Estimates from a network trained on simulations for known or invented materials:

With ML-r2SCAN meta-GGA, we obtain for Y2Sc11In10Fe2 (P321) a plasma frequency of 2.00 eV.